ML-DFT (r2SCAN) gives the (010) surface of NaLa2AlS5 (Cmc21) a surface energy γ of 0.50 J m-2.
ML-DFT (r2SCAN) predicts that Zn23Cr7HfCN32 (Cm) has a K0 of 163 GPa.
ML-hybrid DFT (HSE06) predicts that a cobalt dopant on an yttrium site (Co_Y) in orthorhombic AgYS2 (Pna21, #33) (remark: further charges may be stable) has a transition level ε(0/-1) measured from the VBM of 0.29 eV.
ML-r²SCAN+rVV10 gives the (010) surface of KCuYTe3 (C2/m) a vacuum work function of 4.63 eV.
ML-r²SCAN+D3 predicts that amorphous GaGeSiSe (atomic ratio Ga:Ge:Si:Se = 42:8:8:42) (remark: a learned potential made the glass) has a formation energy of -0.43 eV atom⁻¹.
ML-r²SCAN+rVV10 with HSE06 band edges predicts that scandium oxide (100) covered by rhombohedral alumina(01-12) has a valence-band offset (Al2O3 minus Sc2O3) of -0.61 eV.
ML-DFT (r2SCAN) predicts that orthorhombic Sr3Mn10Nb20Pd6 (Cmcm, #63) has a free-carrier plasma frequency of 1.98 eV.
ML-DFT (r2SCAN) predicts that HfAl3 on Si(001) has an areal energy density of the interface of 1.12 J m-2.
ML-hybrid DFT (HSE06) gives amorphous Ge31.7Ti1.7O66.7 (remark: a learned potential made the glass) a predicted bandgap with tail states of 4.88 eV.
ML-DFT (r2SCAN) gives the (01-1) surface plane of triclinic BaRh2(As2O7)2 (P-1, #2) (from the bulk band edges) an E_vac − E_VBM of 6.45 eV.
ML-r²SCAN+rVV10 on a learned potential's paths predicts that migration of the rubidium vacancy in orthorhombic RbCoPaS3 (Cmcm, #63) (ion charge: 3, path: the easiest) has an activation barrier for hopping of 0.81 eV.
ML-DFT (r2SCAN) predicts that Ba2AgSr4Si3 (P-4m2) has a predicted band gap of 0.00 eV.
ML-r²SCAN+U+rVV10 gives CoCu2NiI2Cl6 (C2) a predicted band gap of 0.15 eV.
ML-DFT (r2SCAN) gives Er2Pt on β-Ga2O3(-201) an areal energy density of the interface of -5.29 J m-2.
ML-DFT (r2SCAN) gives hexagonal SrYHf3Zr3Ti2Cu2 (P-6m2, #187) a ΔEf of 0.01 eV atom⁻¹.
ML-r²SCAN+rVV10 with HSE06 band edges gives molybdenum disilicide (001)/magnesium orthosilicate (100) (remark: this method failed a lab check) a barrier height ΦBn of 2.86 eV.
ML-r²SCANh gives rhombohedral Ba3V2O8 (R-3m, #166) an ion-clamped dielectric constant of 3.54.
an ML model of a dielectric-dependent hybrid + spin-orbit coupling predicts that the β-AlInxGa1−xO3 (x = 0.5)/β-AlGaO3 heterojunction on β-Ga2O3(−201) (remark: this method failed a lab check) has a conduction-band offset (β-AlGaO3 minus β-AlIn0.5Ga0.5O3) of 0.54 eV.
ML-DFT (r2SCAN) gives triclinic Nb3Cu3NiAuSe8 (P1, #1) a free-carrier plasma frequency of 1.00 eV.
ML-hybrid DFT (HSE06) gives monoclinic Na2TaXeI11 (C2/c, #15) a predicted band gap of 1.48 eV.
ML-r²SCAN with HSE06 band edges gives a nitrogen-site vacancy (V_N) in monoclinic Ge7N8 (Cm, #8) (remark: further charges may be stable) a transition level ε(+1/0) measured from the VBM of 1.38 eV.
ML-DFT (r2SCAN) gives the (110) surface of Zn4Sb3O (P4/nmm) a vacuum work function of 4.72 eV.
ML-r²SCAN with HSE06 band edges gives interstitial gallium (Ga_i) in monoclinic GaSiO3 (P21, #4) (remark: further charges may be stable) a transition level ε(+1/0) measured from the VBM of 2.66 eV.
ML-r²SCAN+rVV10 with HSE06 band edges gives Au on Cd's site in Cd3Se2S (Cc) (in the growth that favours it most) (remark: further charges may be stable) a formation energy ΔEf with the Fermi level at the center of the bandgap of 1.17 eV.